Properties predicted by machine learning:

* Co₄Zn₅ in I4/mmm: ML-r2SCAN meta-GGA second-order elastic constant C12 53 GPa
* Mg₄CN₄ in P1̄: ML-r2SCAN meta-GGA second-order elastic constant C12 70 GPa
* Y₆AsP₅ in C2/m: ML-r²SCAN+rVV10 second-order elastic constant C12 41 GPa
* ScRh₄In₈ in I4/mmm: ML-r2SCAN meta-GGA second-order elastic constant C12 76 GPa
* Te₃Mo₁₅Rh₂W₃ in P2/m: ML-r2SCAN meta-GGA second-order elastic constant C12 99 GPa
* LiZn(SO₄)H in Pnma: ML-r2SCAN meta-GGA second-order elastic constant C12 36 GPa
* Nb2Co2Zn in P4/mbm: ML-r2SCAN meta-GGA second-order elastic constant C12 134 GPa
* Hf3AuRh2Ga2Al in Amm2: ML-r2SCAN meta-GGA second-order elastic constant C12 133 GPa
* NiCuV₂O₇ in C2: ML-r²SCAN+U second-order elastic constant C12 76 GPa
* Ba₂SrY₃Ag₃Se₉ in C2: ML-r²SCAN+rVV10 second-order elastic constant C12 33 GPa
* KCaI3 in Pnma: ML-r²SCAN+rVV10 second-order elastic constant C12 11 GPa
* Rh₄GaSi₃ in R3: ML-r2SCAN meta-GGA second-order elastic constant C12 160 GPa
* SrK₂GeS₄ in C2: ML-r2SCAN meta-GGA second-order elastic constant C12 15 GPa
* La₂TiIr₃Si₄ in P4̄m2: ML-r2SCAN meta-GGA second-order elastic constant C12 111 GPa
* RaIn₂O₄ in Pnma: ML-r2SCAN meta-GGA second-order elastic constant C12 96 GPa
* CeMg₇Ga₂₈Po₂ in P3̄m1: ML-r²SCAN+rVV10 second-order elastic constant C12 44 GPa
* NbCu₃As₂Se₂S₈ in Cmcm: ML-r²SCAN+rVV10 second-order elastic constant C12 20 GPa
* TiCu₄Bi₄ in I4/mmm: ML-r2SCAN meta-GGA second-order elastic constant C12 47 GPa
* Po₃S₂ in R32: ML-r2SCAN meta-GGA second-order elastic constant C12 20 GPa
* Mg₂Zn₃As in R3̄m: ML-r2SCAN meta-GGA second-order elastic constant C12 54 GPa
* GdInC₂ in Amm2: ML-r2SCAN meta-GGA second-order elastic constant C12 50 GPa
* TiTa₁₅ in Pm3̄m: ML-r2SCAN meta-GGA second-order elastic constant C12 156 GPa
* SrGa₂Ti₂O₈ in P3̄c1: ML-r2SCAN meta-GGA second-order elastic constant C12 96 GPa
* C6H10BaZnO11 in Cc: ML-r²SCAN+U+rVV10 second-order elastic constant C12 25 GPa